Al(111) deposited on Sn-terminated Zr₂SnC(0001) by ML-r²SCAN+rVV10 (remark: this method failed a lab check) -> interface separation energy 1.85 J m-2
K(110) deposited on LiCl(110) by ML-r²SCAN+rVV10 (remark: this method failed a lab check) -> interface separation energy 0.19 J m-2
Cu(001) deposited on CaMoO₄(001) by ML-r²SCAN+rVV10 (remark: this method failed a lab check) -> interface separation energy 0.70 J m-2
Ba(110) deposited on Pt₂Si(112) by ML-r²SCAN+rVV10 (remark: this method failed a lab check) -> interface separation energy 2.48 J m-2
Rh(111) deposited on rock salt-type TaN(001) by ML-r²SCAN+rVV10 (remark: this method failed a lab check) -> interface separation energy 4.30 J m-2
Ni(001) on TaN-ended Ta2N(11−21) (ε-Fe2N structure) by ML-r²SCAN+rVV10 (remark: this method failed a lab check) -> interface separation energy 4.56 J m-2
AgMg(110) deposited on IrO₂(110) by ML-r²SCAN+rVV10 (remark: this method failed a lab check) -> interface separation energy 3.05 J m-2
Zr(0001) on Nb2O5(100) (B-type pentoxide structure) by ML-r²SCAN+rVV10 (remark: this method failed a lab check) -> interface separation energy 4.21 J m-2
CoAl(110) deposited on Mo₂N(001) by ML-r²SCAN+rVV10 (remark: this method failed a lab check) -> interface separation energy 3.44 J m-2
NiAl(110) on Mo2N(001) (anti-anatase structure) by ML-r²SCAN+rVV10 (remark: this method failed a lab check) -> interface separation energy 3.04 J m-2
Pt(001) deposited on B-terminated Mo₂B(001) by ML-r²SCAN+rVV10 (remark: this method failed a lab check) -> interface separation energy 4.87 J m-2
Y(0001) deposited on WO₃(010) by ML-r²SCAN+rVV10 (remark: this method failed a lab check) -> interface separation energy 4.15 J m-2
Li(110) deposited on SrO-terminated SrTiO₃(001) by ML-r²SCAN+rVV10 (remark: this method failed a lab check) -> interface separation energy 1.03 J m-2
W(110) deposited on GaN(101̄0) by ML-r²SCAN+rVV10 (remark: this method failed a lab check) -> interface separation energy 3.00 J m-2
Ag(111) deposited on CoSi(001) by ML-r²SCAN+rVV10 (remark: this method failed a lab check) -> interface separation energy 2.25 J m-2
Nb(110) deposited on CoSi(110) by ML-r²SCAN+rVV10 (remark: this method failed a lab check) -> interface separation energy 4.10 J m-2
Cd(0001) deposited on LaInO₃(100) by ML-r²SCAN+rVV10 (remark: this method failed a lab check) -> interface separation energy 0.80 J m-2
Ru(0001) deposited on NaF(110) by ML-r²SCAN+rVV10 (remark: this method failed a lab check) -> interface separation energy 0.63 J m-2
Fe(110) deposited on VSi₂(0001) by ML-r²SCAN+rVV10 (remark: this method failed a lab check) -> interface separation energy 4.49 J m-2
Mo(110) on NaTaO3(010) (orthorhombic perovskite structure) by ML-r²SCAN+rVV10 (remark: this method failed a lab check) -> interface separation energy 0.86 J m-2
Zn(0001) on Ni2Si(210) (Co2Si structure) by ML-r²SCAN+rVV10 (remark: this method failed a lab check) -> interface separation energy 2.22 J m-2
In(101) on NaCl(110) (rock salt structure) by ML-r²SCAN+rVV10 (remark: this method failed a lab check) -> interface separation energy 0.31 J m-2
Sr(001) deposited on LaScO₃(001) by ML-r²SCAN+rVV10 (remark: this method failed a lab check) -> interface separation energy 0.89 J m-2
CuPd(110) deposited on MoO₂(1̄01) by ML-r²SCAN+rVV10 (remark: this method failed a lab check) -> interface separation energy 1.27 J m-2